Compound; Symmetry; Method; Estimated band gap [eV]
Y6AsTe3Se2; C2/m, No. 12; ML-DFT-HSE06; 0.0
Bi12NbO20; I23, No. 197; ML-DFT-HSE06; 0.0